None of the values below was calculated or measured; each is a machine-learned estimate of what the named method would yield. Some random noise has been added.

ML-predicted r2SCAN | an interface holding Al impurities at 1.4e15 cm⁻² between NiAl(110) and LaAlO3(10-10) (rhombohedral perovskite structure) (remark: not checked against measurements) | work of separation after relaxation | 0.9 J/m²
The ML-predicted r2SCAN interfacial segregation energy (energy at the preferred interface site, taking the semiconductor interior as zero) for a substitutional P atom placed at the alpha-FeSi2 (tetragonal)-on-Si(001) interface (remark: an idealized interface) is -1.05 eV.
Entry for the Sb(0001)/fluorite-type CoSi2(111) interface with an amount of Si equivalent to 1.57 ML (remark: not checked against measurements): ML-predicted r2SCAN relaxed work of separation (impurity left on the energetically preferred surface) = about 0.6 J/m2.
For a single Hf interstitial at the interface that Ge(111) forms with YIn3 (relaxed from COD 1539399) (remark: an idealized interface), we find the ML-predicted r2SCAN segregation energy (best interface site versus semiconductor bulk, negative values favour pile-up) to be -2.2 eV.
Evaluating the interface segregation energy (referenced to the dopant inside the semiconductor, negative if the best interface site attracts it) for a single Mn interstitial at an interface site in the amorphous Dy2O3/SiGe(001) stack (remark: an idealized interface; a learned potential made the glass) with ML-predicted r2SCAN gives about -4.52 eV.
With ML-predicted HSE06, the binding energy (energy released when two neutral defects form a neutral pair) for Cd substituting for Si with Ta substituting for Si as its nearest neighbour in Si3N4 (P63/m) is 4.8 eV.
If you need the trapping energy (energy released when the neutral cluster binds one more neutral interstitial) for the complex formed when an interstitial Na atom joins a vacancy with three Sn on neighbouring lattice sites in germanium, ML-predicted HSE06 gives 1.3 eV.
For Sb(0001) on MgTiO3(10-14) (ilmenite structure) with Cl at an areal density of 7.3 nm^-2 where the two meet (remark: not checked against measurements), the relaxed separation energy per unit area at the ML-predicted r2SCAN level of theory is 0.0 J/m2.
Next is the N_Si substitutional defect as a nearest neighbour of the Au interstitial in SiGe, ordered as zinc blende (the real alloy is random), where ML-predicted HSE06 puts the neutral-pair binding energy at about 1.9 eV.
Estimated neutral-interstitial binding energy for a single Li interstitial bound to a vacancy decorated with three N on adjacent substitutional sites in Ge (Fd-3m) (ML-predicted HSE06): 2.1 eV.
The ML-predicted HSE06 value of the interstitial trapping energy (energy before capture minus energy after, neutral charge states throughout) for Li at an interstitial site added to a single Be3V defect in germanium is 1.75 eV.
